Estimates only: a machine-learned model predicted what each named method would give, and no value below is a calculation or measurement. Some random noise has been added.

The relaxed work of adhesion that ML-estimated r2SCAN assigns to Ga2O3(100) (β-gallia structure) coated with Ag(001), with an amount of C equivalent to 0.78 ML at the boundary (remark: not checked against measurements) is 0.2 J/m².
[ML-estimated HSE06] The defect-pair binding energy for a single Au atom replacing Ce as a nearest neighbour of a single Mn atom replacing Ce in fluorite CeO2 (remark: all defects neutral) is 0.7 eV.
Turning to substitutional Ga at an interface site in the RhGe/SiGe(110) stack (remark: an idealized interface), the ML-estimated r2SCAN interface segregation energy amounts to -0.61 eV.
With the ML-estimated HSE06 functional, the binding energy of the added interstitial for one H atom in an interstitial position held at the vacancy-dopant cluster Mg2V in Ge (remark: all defects neutral) works out to about 1.8 eV.
[ML-estimated r2SCAN] The segregation energy (dopant energy at the best interface site minus that inside the semiconductor) for Te at a site normally held by Si at the interface of Ru (hcp) on Si(110) (remark: an idealized interface) is about -1.6 eV.
The table lists the ML-estimated HSE06 association energy (energy released on pairing, with all species neutral) for one Ga atom in place of a host Ti atom with As occupying one O site as its nearest neighbour in anatase TiO2 as about 1.02 eV.
ML-estimated HSE06 neutral complex binding energy for the first-neighbour pair formed by substitutional Bi on the Ga site and Pt at an interstitial site in GaAs (F-43m): 1.0 eV.
Estimated defect-pair binding energy for Sc occupying one Ge site with substitutional Ba on the Si site as its nearest neighbour in SiGe (F-43m) (remark: all defects neutral) (ML-estimated HSE06): 3.1 eV.
